Rough figures, taken from calculations and perturbed at random

monoclinic HfO2 in P21/c, Si substituting for Hf immediately neighbouring the Cu_i defect by approximate HSE06 → thermodynamic charge transition level (+2/+1) from the valence band 2.32 eV
HfZrO4, He on interstitial sites in the 0 charge state, ordered ferroelectric by approximate HSE06 → activation energy for migration (within the (0 1 0) plane) 1.39 eV
alpha-quartz SiO2, Mg_Si-H_i pair by approximate HSE06 (remark: the host may rearrange around Mg_Si–H_i(+2); the host may rearrange around Mg_Si(+1); a lower state of Mg_Si(+1) may be missing) → binding energy of the +2 complex 0.57 eV
wurtzite GaN in P63mc, single Ga vacancy and Mg occupying one Ga site on neighbouring sites by approximate HSE06 (remark: Mg_Ga–v_Ga(-4) may not be converged; Mg_Ga–v_Ga can rearrange into a lower defect) → transition level above valence band (-3/-4) 3.22 eV
zinc-blende SiC, first-neighbour pair formed by C at a site normally held by Si and the Al-on-Si substitution by approximate HSE06 → binding energy (positive if they attract) (Al_Si(-1) + C_Si(0) → Al_Si–C_Si(-1)) 0 eV
Si-I, first-neighbour pair formed by one Pt atom in place of a host Si atom and the Se_Si substitutional defect by approximate HSE06 → transition level above valence band (+2/+1) 0.09 eV
monoclinic ZrO2, substitutional S on the O sublattice diffusing with a O vacancy carrying total charge 0 by approximate r2SCAN (remark: In HSE06, in the smaller cell, the end of a hop relaxed to below the form that HSE06's barrier counts from, so that barrier may be too low by about 0.1 eV) → hopping barrier for long-range diffusion (along [0 1 0]) 2.1 eV